Rough figures, taken from calculations and perturbed at random.

System: the Hg0.0625Zn0.0625Mg0.875Te/CdTe interface on CdTe(001); functional: approximate HSE06+SOC; CBO (second layer relative to the first layer): about -0.65 eV.
According to approximate r2SCAN, the charge-state transition level (7+/5+) referenced to the VBM for the complex formed by a S-for-O substitution and a Ta-for-Hf substitution in monoclinic hafnium oxide (P21/c, #14) (remark: the host may rearrange around S_O–Ta_Hf(+7); S_O–Ta_Hf(+7) may not be converged; S_O–Ta_Hf(+5) may not be converged; the host may rearrange around S_O–Ta_Hf(+5); a level of S_O–Ta_Hf may be missing) equals about 0.77 eV.
The short answer is that the approximate PBE0 charge-state transition level (3−/4−) referenced to the VBM for C on Al's site next to Si on Al's site in α-Al2O3 (R-3c) (remark: C_Al–Si_Al(-3) has rearranged away from the named sites; the host may rearrange around C_Al–Si_Al(-3); C_Al–Si_Al(-4) can rearrange into a lower defect; C_Al–Si_Al(-4) has rearranged away from the named sites; the host may rearrange around C_Al–Si_Al(-4); C_Al–Si_Al(-4) may not be converged) is about 7.10 eV.
Note on In replacing Al or Ga at the interface of AlAs grown on GaAs(001) (1.56×10¹⁴ per cm²): bulk-to-interface segregation energy ΔE_seg (GaAs bulk reference) with approximate HSE06 is 0.0 eV.
According to approximate r2SCAN+rVV10 with HSE06 band edges, the CBO (film relative to the substrate) for KH (100) [Fm-3m] covered by BaO2 (001) [I4/mmm] equals -1.0 eV.
For the Sn–vacancy pair moving on the Al sublattice in AlN (aluminum nitride) (q = -2), the activation barrier for 3D migration (upper bound) expected from approximate r2SCAN is 2.58 eV.
Using approximate r2SCAN+rVV10, we find that the separation work for Zn2V2O7 (021) [C2/m] on CuCl (110) [F-43m] is 0.19 J m⁻².
In approximate HSE06, the binding energy for Fermi level at the valence band maximum (energy cost of separating the pair) associated with the complex formed by a Ge-for-Si substitution and the F interstitial in 4H-silicon carbide is -0.3 eV.
Property: binding energy for neutral pair from neutral constituents (energy cost of separating the pair); system: the complex formed by a F-for-O substitution and the F interstitial in bixbyite indium oxide (Ia-3, #206) (remark: F_i can rearrange into a lower defect); approximate HSE06 value: 2.56 eV.
For the migration barrier within the (0 0 1) plane of Ta migration by the interstitial mechanism in TiO2 (P42/mnm, rutile, charge +5) (remark: r2SCAN's barrier changed by -0.34 eV from the smaller supercell to the larger, so it may not be converged in the cell's size; In r2SCAN another form that isn't compact lies up to 0.2 eV below the one that the barrier counts from), approximate HSE06 yields 1.59 eV.
